Machine-learning estimates for known or invented materials

Within ML-r2SCAN, SnNi₅Zr [P4/mmm, No. 123] is found to have a permittivity at 633 nm (ε1) of -7.9.
Sr₃Sc₉Zn₆Si₂Au₁₆ [C2/m, No. 12] was studied in ML-r2SCAN, where its resistivity times mean free path equals 24.8 ×10⁻¹⁶ Ω m².